These calculated values have been blurred a little, so none is exact

zinc-blende BN, interstitial F diffusion, q = -1
functional: approximate hybrid DFT (HSE06)
remark: r2SCAN's barrier changed by -0.42 eV from the smaller supercell to the larger, so it may not be converged in the cell's size
migration barrier for 3D percolation: 1.42 eV

sinoite (Si2N2O), antisite N on the O sublattice paired with a C dopant on a N site (N_O–C_N)
functional: approximate hybrid DFT (HSE06)
(+/0) defect level below the bottom of the conduction band: 5.74 eV

c-Si, Zn on a lattice site paired with Te on a lattice site (Zn_Si–Te_Si)
functional: approximate hybrid DFT (HSE06)
binding energy E_b ((Te_Si-Zn_Si)⁺ formed from Te_Si²⁺ + Zn_Si⁻, positive = bound): 1.48 eV

alpha-quartz SiO2, H at an interstitial site paired with F at an interstitial site (H_i–F_i)
functional: approximate hybrid DFT (HSE06)
remark: F_i can rearrange into a lower defect
binding energy E_b (Fermi level in the middle of the gap, positive = bound): 2.51 eV

wurtzite AlN [P63mc], H at an interstitial site paired with a vacancy on the Al sublattice (H_i–V_Al)
functional: approximate hybrid DFT (HSE06)
(+/0) defect level above the top of the valence band: 1.06 eV

zinc-blende SiGe, silicon divacancy (V_Si–V_Si), modeled as an ordered alloy
functional: approximate hybrid DFT (HSE06)
remark: v_Si–v_Si(0) can rearrange into a lower defect; v_Si–v_Si(-2) can rearrange into a lower defect; v_Si–v_Si can rearrange into a lower defect
(0/2−) defect level below the bottom of the conduction band: 0.67 eV

zinc-blende GaAs [F-43m], Cu on Ga's site next to Zn on Ga's site
functional: approximate hybrid DFT (HSE06)
binding energy E_b ((Cu_Ga-Zn_Ga)²⁻ formed from Cu_Ga⁻ + Zn_Ga⁻, positive = bound): -0.21 eV

zinc-blende CdTe [F-43m], H at an interstitial site paired with a Cl dopant on a Te site (H_i–Cl_Te)
functional: approximate hybrid DFT (HSE06)
binding energy E_b (Fermi level in the middle of the gap, positive = bound): -0.35 eV